Surrogate-model predictions for known or invented materials.

[ML-DFT (r2SCAN)] triclinic PtGe₄As₄ (space group P1): modulus of rigidity = 49 GPa
[ML-DFT (r2SCAN)] tetragonal Ba₂ScPd₄Sn₃ (space group P-4m2): modulus of rigidity = 19.4 GPa
[ML-DFT (r2SCAN)] monoclinic BaSiBO₄F (space group Cc): modulus of rigidity = 45.6 GPa
[ML-r²SCAN+rVV10] tetragonal BaAg₂SnTe₄ (space group I-42m): modulus of rigidity = 12.1 GPa
[ML-r²SCAN+rVV10] cubic In₃Ga₃Al₂As₈ (space group I-43m): modulus of rigidity = 37.9 GPa
[ML-DFT (r2SCAN)] Ti5Mo4Mn (space group R-3m): modulus of rigidity = 38.0 GPa
[ML-DFT (r2SCAN)] Sc4Zr3O12 (space group P-1): modulus of rigidity = 83 GPa
[ML-r²SCAN+rVV10] orthorhombic Sr₂RhPtZn₄ (space group Amm2): modulus of rigidity = 24.4 GPa
[ML-DFT (r2SCAN)] SnSi6Se12S2 (space group I-4): modulus of rigidity = 7.0 GPa
[ML-r²SCAN+U] monoclinic Mg₄VO₅ (space group C2/m): modulus of rigidity = 131 GPa
[ML-r²SCAN+rVV10] monoclinic Na₂VO₃(OH) (space group P2₁): modulus of rigidity = 18.6 GPa
[ML-DFT (r2SCAN)] TaMn2NbPdRuPt4 (space group P63mc): modulus of rigidity = 93 GPa
[ML-DFT (LDA)] tetragonal CuAu₆ (space group P4/mmm): modulus of rigidity = 26.3 GPa
[ML-DFT-PBEsol] monoclinic K₂CaMgBi₂ (space group C2): modulus of rigidity = 10.5 GPa
[ML-DFT (r2SCAN)] monoclinic SrMg₁₁Al (space group C2/m): modulus of rigidity = 26.8 GPa
[ML-DFT (r2SCAN)] ZrTa2FeB5W2 (space group Pc): modulus of rigidity = 197 GPa